{"compound": "trigonal lanthanum oxyselenide (0001) on top of cubic TiRu(100)", "method": "ML-r²SCAN+rVV10", "remark": "this method failed a lab check", "work of separation [J/m²]": 2.36}
{"compound": "I-4 Cu2ZnSnSe4(001) on I41/a SrWO4(001)", "method": "ML-r²SCAN+rVV10", "remark": "this method failed a lab check", "work of separation [J/m²]": 0.62}
{"compound": "P6/mmm LaGa2(10-12) on P-3m1 La2O3(0001), fit 2", "method": "ML-r²SCAN+rVV10", "remark": "this method failed a lab check", "work of separation [J/m²]": 1.18}
{"compound": "tetragonal ditungsten boride (101) on top of cubic lanthanum zirconate (110)", "method": "ML-r²SCAN+rVV10", "remark": "this method failed a lab check", "work of separation [J/m²]": 1.48}
{"compound": "rhombohedral Te4O9(0001) on top of cubic germanium(110)", "method": "ML-r²SCAN+rVV10", "remark": "this method failed a lab check", "work of separation [J/m²]": 0.69}
{"compound": "cubic copper(110) on top of tetragonal rubidium tetrafluoroaluminate (100)", "method": "ML-r²SCAN+rVV10", "remark": "this method failed a lab check", "work of separation [J/m²]": 0.40}
{"compound": "cubic sodium selenide (110) on top of monoclinic AlGa3N4(010) [wurtzite (11-20)]", "method": "ML-r²SCAN+rVV10", "remark": "this method failed a lab check", "work of separation [J/m²]": 0.77}
{"compound": "hexagonal molybdenum mononitride (10-10) on top of hexagonal zinc(0001)", "method": "ML-r²SCAN+rVV10", "remark": "this method failed a lab check", "work of separation [J/m²]": 1.81}
{"compound": "trigonal platinum diselenide (0001) on top of orthorhombic strontium pyrotantalate (010)", "method": "ML-r²SCAN+rVV10", "remark": "this method failed a lab check", "work of separation [J/m²]": 0.37}
{"compound": "cubic gallium arsenide (110) on top of trigonal germanium dioxide (10-11)", "method": "ML-r²SCAN+rVV10", "remark": "this method failed a lab check", "work of separation [J/m²]": 1.01}
{"compound": "P21/c La2SiO5(010) on Fd-3m Ge(100), fit 2", "method": "ML-r²SCAN+rVV10", "remark": "this method failed a lab check", "work of separation [J/m²]": 0.86}
{"compound": "Fm-3m PrH2(110) on P4/mmm NbIr(101)", "method": "ML-r²SCAN+rVV10", "remark": "this method failed a lab check", "work of separation [J/m²]": 2.19}
{"compound": "cubic cesium auride (110) on top of cubic TmTl(110)", "method": "ML-r²SCAN+rVV10", "remark": "this method failed a lab check", "work of separation [J/m²]": 1.04}
{"compound": "rhombohedral thallium bismuth telluride (01-12) on top of cubic SiGe(110)", "method": "ML-r²SCAN+rVV10", "remark": "this method failed a lab check", "work of separation [J/m²]": 1.08}
{"compound": "cubic rubidium chloride (100) on top of orthorhombic indium phosphate (010)", "method": "ML-r²SCAN+rVV10", "remark": "this method failed a lab check", "work of separation [J/m²]": 0.40}
{"compound": "tetragonal SrGa4(101) on top of orthorhombic Y3GaO6(110)", "method": "ML-r²SCAN+rVV10", "remark": "this method failed a lab check", "work of separation [J/m²]": 1.09}
{"compound": "cubic lithium fluoride (100) on top of cubic Ca3SnO(100)", "method": "ML-r²SCAN+rVV10", "remark": "this method failed a lab check", "work of separation [J/m²]": 0.47}
{"compound": "cubic potassium magnesium fluoride (100) on top of cubic CuAu3(111)", "method": "ML-r²SCAN+rVV10", "remark": "this method failed a lab check", "work of separation [J/m²]": 0.59}
{"compound": "trigonal CaMg2Sb2(0001) on top of monoclinic lanthanum niobate (010)", "method": "ML-r²SCAN+rVV10", "remark": "this method failed a lab check", "work of separation [J/m²]": 0.77}
{"compound": "cubic TbHg(110) on top of rhombohedral IGZO(11-20)", "method": "ML-r²SCAN+rVV10", "remark": "this method failed a lab check", "work of separation [J/m²]": 2.62}
{"compound": "trigonal neodymium oxyselenide (01-11) on top of tungsten(110) (Im-3m)", "method": "ML-r²SCAN+rVV10", "remark": "this method failed a lab check", "work of separation [J/m²]": 1.76}
{"compound": "hexagonal tantalum diboride (10-12) on top of orthorhombic BiCuS2(001)", "method": "ML-r²SCAN+rVV10", "remark": "this method failed a lab check", "work of separation [J/m²]": 2.44}
{"compound": "cubic triiron aluminide (110) on top of tetragonal cadmium silicon arsenide (110)", "method": "ML-r²SCAN+rVV10", "remark": "this method failed a lab check", "work of separation [J/m²]": 2.31}
{"compound": "cubic yttrium dihydride (110) on top of cubic zinc telluride (110)", "method": "ML-r²SCAN+rVV10", "remark": "this method failed a lab check", "work of separation [J/m²]": 1.10}
{"compound": "Pnma SrZrO3(001) on R-3m RbTmO2(0001)", "method": "ML-r²SCAN+rVV10", "remark": "this method failed a lab check", "work of separation [J/m²]": 0.23}
{"compound": "cubic aluminum(110) on top of cubic potassium magnesium fluoride (100)", "method": "ML-r²SCAN+rVV10", "remark": "this method failed a lab check", "work of separation [J/m²]": 0.44}
{"compound": "hexagonal cobalt(0001) on top of orthorhombic distrontium silicide (001)", "method": "ML-r²SCAN+rVV10", "remark": "this method failed a lab check", "work of separation [J/m²]": 1.94}
{"compound": "Pnma Bi2S3(100) on P-3m1 HfS2(0001)", "method": "ML-r²SCAN+rVV10", "remark": "this method failed a lab check", "work of separation [J/m²]": 0.23}
{"compound": "cubic Ir3Ge7(100) on top of cubic copper(111), lattice match 4", "method": "ML-r²SCAN+rVV10", "remark": "this method failed a lab check", "work of separation [J/m²]": 2.50}
{"compound": "cubic copper(100) on top of trigonal neodymium oxyselenide (01-11)", "method": "ML-r²SCAN+rVV10", "remark": "this method failed a lab check", "work of separation [J/m²]": 1.15}
{"compound": "P2/c InNbO4(110) on Pca21 HfO2(100)", "method": "ML-r²SCAN+rVV10", "remark": "this method failed a lab check", "work of separation [J/m²]": 2.31}
{"compound": "cubic titanium nitride (100) on top of orthorhombic calcium manganite (001)", "method": "ML-r²SCAN+rVV10", "remark": "this method failed a lab check", "work of separation [J/m²]": 3.03}